Estimates from a network trained on simulations (not simulated directly):

ML-r²SCAN run on amorphous Si62B17Sn13Zr8 (remark: a learned potential made the glass) finished: formation energy = 0.18 eV/atom
ML-r2SCAN+rVV10 run on amorphous Si23.4Al7.3Zn5.8O63.5 (remark: a learned potential made the glass) finished: formation energy = -2.83 eV/atom
ML-r2SCAN+rVV10 run on amorphous La/Ti-doped ZrO2 (13 cation % La and 3 cation % Ti) (remark: a learned potential made the glass) finished: formation energy = -3.69 eV/atom
ML-r²SCAN run on amorphous copper-nickel-lanthanum (62 at.% Cu, 25 at.% Ni and 13 at.% La) (remark: a learned potential made the glass) finished: formation energy = -0.04 eV/atom
ML-r2SCAN+rVV10 run on amorphous Al64Si26Zr10 oxynitride with 26% N (remark: a learned potential made the glass) finished: formation energy = -2.65 eV/atom
ML-r2SCAN+rVV10 run on amorphous Si12Ta11La10.3O66.8 (remark: a learned potential made the glass) finished: formation energy = -3.26 eV/atom
ML-r²SCAN run on amorphous iron-cobalt-phosphorus (76 at.% Fe, 10 at.% Co and 14 at.% P) (remark: a learned potential made the glass) finished: formation energy = -0.06 eV/atom
ML-r2SCAN+rVV10 run on amorphous indium-germanium-arsenic (63 at.% In, 20 at.% Ge and 17 at.% As) (remark: a learned potential made the glass) finished: formation energy = 0.00 eV/atom
ML-r2SCAN+rVV10 run on amorphous Zn47In36Ga17 oxide (remark: a learned potential made the glass) finished: formation energy = -1.71 eV/atom
ML-r2SCAN+rVV10 run on amorphous germanium-antimony-selenium-sulfur (30 at.% Ge, 8 at.% Sb, 11 at.% Se and 51 at.% S) (remark: a learned potential made the glass) finished: formation energy = -0.24 eV/atom
ML-r2SCAN+rVV10 run on amorphous Zn28.6In8.6Ga6.3Sn1.8O54.6 (remark: a learned potential made the glass) finished: formation energy = -1.68 eV/atom
ML-r2SCAN+rVV10 run on amorphous Al19.6Si10.7P5.4O64.3 (remark: a learned potential made the glass) finished: formation energy = -2.98 eV/atom